Surrogate-model predictions for possibly hypothetical materials:

## rhombohedral CrMg$_{2}$O$_{6}$Sb [R3, no. 146], temp. 300 K
ML-r²SCAN results
isotopically pure lattice thermal conductivity: 16.6 W/(m K)

## monoclinic ordered ZnGa$_{4}$Sb$_{4}$Se$_{0.75}$S$_{0.25}$ [Cm, no. 8], temperature: 300
ML-r2SCAN+rVV10 results
mean lattice thermal conductivity with one isotope of each element at 300 K by the Boltzmann equation in r2SCAN: 9.7 W/(m K)